Rough figures, taken from calculations and perturbed at random

approximate HSE06 run on monoclinic HfO2, W atom occupying a Hf site beside Ba at a Hf site finished: binding energy (positive if they attract) (Ba_Hf(-2) + W_Hf(+2) → Ba_Hf–W_Hf(0)) = 1.19 eV
approximate HSE06 run on 4H-SiC in P63mc, Ti_Si substitutional defect and substitutional Al on the Si site side by side (remark: a level of Al_Si(0) may be missing) finished: binding energy, neutral complex from neutral partners = -0.2 eV
approximate r2SCAN run on α-Al2O3, Ni in interstitial configuration carrying total charge +2, unpaired electrons: 2 (remark: By the program's test, r2SCAN's top is a crossing of two electronic states, and not a smooth saddle) finished: energy barrier for diffusion (excluding formation) (in all three dimensions) = 3.29 eV
approximate HSE06 run on h-BN in P63/mmc, Si substituting for B next to an extra, interstitial H atom finished: energy released by the reaction Si_B(+1) + H_i(-1) → Si_B–H_i(0) = 2.77 eV
approximate HSE06 run on silicon, indium at a silicon site paired with tin on the silicon site finished: neutral complex dissociation energy = -0.01 eV
approximate HSE06 run on bixbyite In2O3, Al atom occupying an In site finished: E(+1/0) − E_VBM = 0.21 eV
approximate HSE06 run on β-Ga2O3, lithium at a gallium site finished: transition level for 0/-1 relative to the VBM = 1.42 eV
approximate HSE06 run on diamond, interstitial C beside Al replacing a C atom (remark: the host may rearrange around Al_C–C_i(-3)) finished: energy lowering upon pairing, Al_C(-1) + C_i(-2) → Al_C–C_i(-3) = 2.03 eV
approximate HSE06 run on bixbyite Sc2O3, interstitial Pd atoms in charge state +2, unpaired electrons: 2 (remark: If the spin changes on the way, to 0 unpaired electrons, the barrier in r2SCAN could be as low as 1.37 eV; If the spin changes on the way, to 0 unpaired electrons, the barrier in HSE06 could be as low as 1.28 eV) finished: migration barrier (in all three dimensions) = 2.22 eV
approximate HSE06 run on α-quartz SiO2, substitutional S on the O site in the first coordination shell of H at an interstitial site finished: binding energy, neutral complex from neutral partners = -0.14 eV
approximate HSE06 run on Hf0.5Zr0.5O2 in hafnia's polar orthorhombic form, with Hf and Zr in alternate (001) planes, interstitial O as a nearest neighbour of a single H interstitial finished: pair binding energy (H_i(+1) + O_i(+1) → H_i–O_i(+2)) = -0.04 eV
approximate r2SCAN run on ZrO2 in P42/nmc, migration of interstitial Cu, tetragonal, charge +2, unpaired electrons: 1 (remark: r2SCAN's barrier changed by +0.36 eV from the smaller supercell to the larger, so it may not be converged in the cell's size; With this defect the whole of the smaller supercell can distort from the tetragonal structure, and fall in r2SCAN by 0.7 eV; The lowest form's or the saddle's largest moves, in the smaller cell and then in HSE06, add up to over 0.8 Å, so HSE06's value is less sure) finished: migration barrier (in all three dimensions) = 2.24 eV
approximate HSE06 run on ZnTe in F-43m, Si migration by the interstitial mechanism, zinc-blende, charge +2 finished: migration energy (in all three dimensions) = 0.94 eV
approximate HSE06 run on wurtzite AlN in P63mc, Y at a site normally held by Al immediately neighbouring a single Al vacancy (remark: Y_Al–v_Al(+1) can rearrange into a lower defect; Y_Al–v_Al can rearrange into a lower defect; the host may rearrange around Y_Al–v_Al(+1); v_Al can rearrange into a lower defect) finished: energy lowering upon pairing, Y_Al(0) + v_Al(+1) → Y_Al–v_Al(+1) = -0.15 eV
approximate HSE06 run on β-Si3N4, nearest-neighbour pair of a single C atom replacing Si and a single Mg atom replacing Si finished: transition level for 0/-1 relative to the VBM = 1.96 eV
approximate HSE06 run on HfSiO4 in I41/amd, Al on Si's site next to F on O's site (remark: Al_Si–F_O(-2) has rearranged away from the named sites; the host may rearrange around Al_Si–F_O(-2); the host may rearrange around F_O(-1)) finished: binding energy for Al_Si(-1) + F_O(-1) → Al_Si–F_O(-2) = -0.93 eV
approximate HSE06 run on Ge in Fd-3m, Ru atom at an interstitial site carrying total charge 0, diamond-cubic, unpaired electrons: 2 finished: diffusion barrier (in all three dimensions) = 0.31 eV
approximate HSE06 run on GaAs, -1 state of diffusing Cl interstitials, zinc-blende finished: activation energy for migration (in all three dimensions) = 0.65 eV
approximate HSE06 run on rock-salt MgO, nearest-neighbour configuration of B substituting for Mg and the Li-on-Mg substitution finished: E_B (neutral) = 6.35 eV
approximate HSE06 run on rhombohedral LaAlO3, mobile interstitial F with charge +1 (remark: r2SCAN's barrier changed by +0.34 eV from the smaller supercell to the larger, so it may not be converged in the cell's size; At the highest saddle the closed shell isn't the lowest electronic state) finished: migration barrier (within the (0 0 1) plane) = 2.81 eV
approximate HSE06 run on wurtzite ZnO, Ga on the Zn sublattice next to a single Zn vacancy finished: stabilization energy of the pair in Ga_Zn(+1) + v_Zn(0) → Ga_Zn–v_Zn(+1) = 0.39 eV
approximate HSE06 run on hexagonal La2O3, Au atom at an interstitial site in the -1 charge state (remark: In r2SCAN a form with the displaced host atom further from the guest, or the host further rearranged, lies up to 0.2 eV below the lowest compact form) finished: migration barrier (within the (0 0 1) plane) = 0.9 eV
approximate HSE06 run on zinc-blende GaP in F-43m, interstitial H beside an O_P substitution finished: thermodynamic +2/0 level above the valence band = 0.51 eV
approximate HSE06 run on wurtzite GaN, vacancy of Ga next to interstitial H finished: binding energy (positive if they attract) (v_Ga(0) + H_i(+1) → v_Ga–H_i(+1)) = 2.94 eV